Please note that all values here are machine-learned estimates of the indicated method's results, not actual calculations or measurements. Some random noise has been added.

Here the association energy (> 0 is attractive) for neutral pair from neutral constituents for the Pd(Si)–Zn(i) center in sinoite (Si2N2O) is given by ML-predicted HSE06 hybrid DFT as 6.5 eV.
ML-predicted r2SCAN+rVV10 relaxed separation energy per unit area for a film of Pt<sub>3</sub>Sn(111) on O-terminated PdCoO<sub>2</sub>(0001) with fluorine at 6.7 atoms per nm² at the interface (remark: this method has passed no lab check, and failed one on pairs that react): 0.6 J m⁻².
Using ML-predicted HSE06 hybrid DFT, we find that the association energy (isolated defects minus complex) for neutral pair from neutral constituents for the (F_O + Zn_Sn) complex in α-SnO (No. 129) is about 0.6 eV.
For CoAl(110) bonded to Mo-terminated Mo<sub>3</sub>Si(001) with 1/3 ML of hydrogen in between (remark: this method has passed no lab check, and failed one on pairs that react), the ML-predicted r2SCAN+rVV10 interfacial work of separation (both surfaces relaxed, impurity retained by the one that binds it more strongly) is 3.1 J m⁻².
We report the ML-predicted HSE06 hybrid DFT E$_{b}$ (positive if bound) for neutral defects for the Bi–N complex (Bi$_{Hf}$–N$_{O}$) in monoclinic HfO$_{2}$ as 3.51 eV.
Question: For the Ce(001)-on-TaSi<sub>2</sub>(10-11) interface carrying boron at 1 monolayer coverage (remark: this method has passed no lab check, and failed one on pairs that react), what is the impurity-modified work of separation in ML-predicted r2SCAN+rVV10? Answer: 3.1 J m⁻².
Using ML-predicted r2SCAN meta-GGA, we find that the segregation energy (energy change on moving the dopant from inside the semiconductor to its most stable interface site) for interstitial sulfur in the interfacial region of HfZn<sub>2</sub>/Si(110) (remark: an idealized interface) is -3.4 eV.
The ML-predicted HSE06 hybrid DFT functional places the total binding energy (fully separated minus clustered, neutral charge states throughout) for the vacancy-centred TeSn3V cluster in germanium (Ge) at 3.83 eV.
Within the ML-predicted r2SCAN+rVV10 approximation, the separation energy per unit area (after relaxation, impurity kept on the side that minimizes the energy) for the interface between Y(0001) and HfC(001) containing 1.00 ML of boron (remark: this method has passed no lab check, and failed one on pairs that react) takes the value about 2.79 J m⁻².
The ML-predicted HSE06 hybrid DFT data give the binding energy (positive if they attract) (between neutral defects) for the (Pd_Al–Ru_i) defect complex in AlAs (aluminum arsenide) as about 1.6 eV.
In the ML-predicted HSE06 hybrid DFT description of the Fe_i defect trapped by the vacancy-dopant cluster Sb3V in diamond-cubic germanium (remark: all defects neutral), the interstitial trapping energy is about 2.7 eV.
Note on an interface between PdSn<sub>3</sub> and Si(110) containing the zinc-on-Si substitution (remark: an idealized interface): interfacial segregation energy with ML-predicted r2SCAN meta-GGA is -1.6 eV.
We consider substitutional magnesium on the Si site at the interface that Si(111) forms with La (remark: an idealized interface), for which the ML-predicted r2SCAN meta-GGA interfacial segregation energy is -2.1 eV.
Q: What is the ML-predicted HSE06 hybrid DFT E_b (neutral pair from neutral constituents, > 0 is attractive) for a Mo interstitial defect adjacent to a Cl interstitial defect in cuprite (red copper oxide)? A: 2.3 eV.
At the ML-predicted r2SCAN+rVV10 level, the relaxed work of separation (impurity left on the energetically preferred surface) for Cr(110) on ThO<sub>2</sub>(110) with carbon at an areal density of 3.0 nm^-2 between them (remark: this method failed a lab check: a work of adhesion's change between two substrates) is 1.1 J m⁻².
The short answer is that the ML-predicted HSE06 hybrid DFT pairing energy (energy cost of separating the pair) for neutral defects for a nearest-neighbor Ag_Ge–Sᵢ pair in diamond-cubic Ge is 0.81 eV.
Within ML-predicted HSE06 hybrid DFT, the E_bind for neutral defects (positive means attraction) for the As–Ru complex (As_Si–Ru_Si) in zinc blende Si0.5Ge0.5 (F-43m, an ordered alloy) comes to 1.3 eV.
